non-crystalline Si₀.₇Ca₀.₃OxNy (N/(N+O) = 0.11) / ML-r2SCAN+rVV10 (remark: a learned potential made the glass) / Young's modulus: 79 GPa
non-crystalline Ge₂₀Se₂₅Te₅₅ / ML-r2SCAN+rVV10 (remark: a learned potential made the glass) / Young's modulus: 17.6 GPa
non-crystalline Ge₁₃P₁₃S₁₉Te₅₅ / ML-r2SCAN+rVV10 (remark: a learned potential made the glass) / Young's modulus: 19.1 GPa
non-crystalline Sb₂₉Se₃₂Te₃₉ / ML-r2SCAN+rVV10 (remark: a learned potential made the glass) / Young's modulus: 20.2 GPa
amorphous Ni77Co17Sn6 / ML-r²SCAN (remark: a learned potential made the glass; the modulus is about 15% above a fully relaxed glass's) / Young's modulus: 125 GPa
non-crystalline Bi₀.₈Ga₀.₂O₁.₅ / ML-r2SCAN+rVV10 (remark: a learned potential made the glass) / Young's modulus: 45.6 GPa
non-crystalline Ge₁₇Se₂₈Te₅₅ / ML-r2SCAN+rVV10 (remark: a learned potential made the glass) / Young's modulus: 17.2 GPa
non-crystalline Hf₀.₇₇Ca₀.₂₁B₀.₀₂O₁.₇₈ / ML-r2SCAN+rVV10 (remark: a learned potential made the glass) / Young's modulus: 128 GPa
non-crystalline Si–B (70 at.% Si and 30 at.% B, density 2.208 g/cm³) / ML-r2SCAN+rVV10 (remark: a learned potential made the glass) / Young's modulus: 123 GPa
amorphous Ti48La36Nb16 oxide / ML-r2SCAN+rVV10 (remark: a learned potential made the glass) / Young's modulus: 96 GPa
non-crystalline HfO₂-ZrO₂-La₂O₃ (35.4 mol% ZrO₂ and 14.3 mol% La₂O₃, balance HfO₂) / ML-r2SCAN+rVV10 (remark: a learned potential made the glass) / Young's modulus: 122 GPa
amorphous In45Ca30K25 oxide / ML-r2SCAN+rVV10 (remark: a learned potential made the glass) / Young's modulus: 63 GPa
amorphous Ga11Si15Te74 / ML-r2SCAN+rVV10 (remark: a learned potential made the glass) / Young's modulus: 19.2 GPa
amorphous B45Mg28Ca27 oxide / ML-r2SCAN+rVV10 (remark: a learned potential made the glass) / Young's modulus: 76 GPa
non-crystalline Ga₀.₈₄Si₀.₁₆O₁.₅₈ / ML-r2SCAN+rVV10 (remark: a learned potential made the glass) / Young's modulus: 102 GPa
amorphous La64Mg27Mo9 oxide / ML-r2SCAN+rVV10 (remark: a learned potential made the glass) / Young's modulus: 84 GPa
non-crystalline Ag₃₆Ge₂₆S₁₉Se₁₉ / ML-r2SCAN+rVV10 (remark: a learned potential made the glass) / Young's modulus: 39.9 GPa
non-crystalline As₂₀S₄Se₇₆ / ML-r2SCAN+rVV10 (remark: a learned potential made the glass) / Young's modulus: 12.8 GPa
amorphous N63Zr15P13Ba9 oxide / ML-r2SCAN+rVV10 (remark: a learned potential made the glass) / Young's modulus: 43.5 GPa
non-crystalline Si₀.₈₂Ca₀.₁₃Ti₀.₀₅OxNy (N/(N+O) = 0.46) / ML-r2SCAN+rVV10 (remark: a learned potential made the glass) / Young's modulus: 133 GPa
non-crystalline Al₂O₃-TiO₂-Ta₂O₅ (27.6 mol% TiO₂ and 7.8 mol% Ta₂O₅, balance Al₂O₃) / ML-r2SCAN+rVV10 (remark: a learned potential made the glass) / Young's modulus: 151 GPa
amorphous Sb22Al5S68Si5 / ML-r2SCAN+rVV10 (remark: a learned potential made the glass) / Young's modulus: 18.7 GPa
non-crystalline Al₂₄As₄₄Se₃₂ / ML-r2SCAN+rVV10 (remark: a learned potential made the glass) / Young's modulus: 35.8 GPa
non-crystalline Ti₀.₇₆Zr₀.₂₄O₂ / ML-r2SCAN+rVV10 (remark: a learned potential made the glass) / Young's modulus: 129 GPa
non-crystalline Ga₂O₃-SrO-TiO₂ (40 mol% SrO and 6.2 mol% TiO₂, balance Ga₂O₃) / ML-r2SCAN+rVV10 (remark: a learned potential made the glass) / Young's modulus: 83 GPa
amorphous Sn48Fe22Si17Zn13 oxide / ML-r2SCAN+rVV10 (remark: a learned potential made the glass) / Young's modulus: 106 GPa
amorphous In55Sn25Ta20 oxide / ML-r2SCAN+rVV10 (remark: a learned potential made the glass) / Young's modulus: 110 GPa
non-crystalline Ga₀.₇₆Ge₀.₁₄In₀.₁O₁.₅₇ / ML-r2SCAN+rVV10 (remark: a learned potential made the glass) / Young's modulus: 110 GPa
amorphous La72Nb24Ta4 oxide / ML-r2SCAN+rVV10 (remark: a learned potential made the glass) / Young's modulus: 80 GPa
non-crystalline In₀.₆₆Sn₀.₂₂Ga₀.₁₂O₁.₆₁ / ML-r2SCAN+rVV10 (remark: a learned potential made the glass) / Young's modulus: 113 GPa
amorphous Si57Zr23Ti20 oxynitride with 53% N / ML-r2SCAN+rVV10 (remark: a learned potential made the glass) / Young's modulus: 149 GPa
amorphous Hf45Ta30Ti25 oxide / ML-r2SCAN+rVV10 (remark: a learned potential made the glass) / Young's modulus: 122 GPa